{"compound": "Ca(NH3)2Cl2", "space_group": "C2/m", "method": "ML-r2SCAN + spin-orbit coupling", "conduction spin splitting [meV]": 0.0}
{"compound": "TmSbRh₂", "space_group": "P4/mmm", "method": "ML-DFT-r2SCAN", "highest plasma frequency [eV]": 4.97}